CsTl2Ga4BiTe11 (space group R-3m) / ML-HSE06 / predicted smallest direct band-gap energy E_g,dir 1.22 eV